Throughout this document, values are a machine-learned model's estimates of what the named functional would produce, not calculations or measurements. Some random noise has been added.

Question: For Zr at an interstitial site in the first coordination shell of the H_Se substitutional defect in zinc-blende ZnSe, what is the pairing energy (isolated neutral defects minus neutral pair, positive if bound) in surrogate HSE06? Answer: 2.2 eV.
Density functional theory with surrogate HSE06 puts the defect binding energy (pair and separate parts all uncharged, positive means bound) for interstitial Nb paired with an extra Ni atom between lattice sites at nearest-neighbour distance in Y2O3 (Ia-3) at 1.2 eV.
Note on InGaZnO4 (P2/m) with N occupying one O site sitting right next to the Ca-on-Zn substitution: neutral complex binding energy with surrogate HSE06 is -0.6 eV.
Surrogate r2SCAN predicts the best-site segregation energy for an interface between Ta2Ni and Si(001) containing N on a host lattice site (remark: an idealized interface) to be -2.9 eV.
With the surrogate r2SCAN+rVV10 functional, the work of separation (relaxed separated slabs minus the joined interface, per unit area, with the impurity on its preferred side) for Ni(001) bonded to TiO2-ended SrTiO3(001) (cubic perovskite structure) with 11.9 atoms of S per square nanometre in between (remark: this method failed a lab check: a work of adhesion's change between two substrates) works out to about 0.6 J/m².
We consider Ru on a host lattice site paired with a single Fe atom replacing Ge at nearest-neighbour distance in germanium (remark: all defects neutral), for which the surrogate HSE06 pairwise binding energy is 1.04 eV.
If you need the defect-pair binding energy for the nearest-neighbour configuration of interstitial Na and Te on the Ge sublattice in germanium (remark: all defects neutral), surrogate HSE06 gives about 0.13 eV.
Question: For Ag(111) deposited over S at an areal density of 7.6 nm^-2 on molybdenum disilicide-type MoSi2(001) (remark: this method has passed no lab check, and failed one on pairs that react), what is the relaxed work of separation (impurity left on the energetically preferred surface) in surrogate r2SCAN+rVV10? Answer: 0.90 J/m2.
In surrogate HSE06, the defect-pair binding energy associated with an interstitial Li atom as a nearest neighbour of Te occupying one S site in bulk 2H-MoS2 (remark: all defects neutral) is about 0.3 eV.
When the Ag(001)/wurtzite-type ZnO(10-10) junction incorporating H at an areal density of 4.0 nm^-2 (remark: this method failed a lab check: a work of adhesion's change between two substrates) is treated with surrogate r2SCAN+rVV10, the relaxed work of separation is 1.1 J/m².
For a single Cu interstitial at the interface of Si(111) with an overlayer of NiGe (remark: an idealized interface), the surrogate r2SCAN solute segregation energy (energy with the dopant at its preferred interface site less that with it in the semiconductor) is about -1.1 eV.
We consider one B atom in an interstitial position at the interface that Ge(110) forms with In (remark: an idealized interface), for which the surrogate r2SCAN interface segregation energy is -2.1 eV.
As for a pair of adjacent defects in germanium comprising Hf on the Ge sublattice and the Y-on-Ge substitution, the binding energy (energy released when two neutral defects form a neutral pair) with surrogate HSE06 comes out at 2.2 eV.
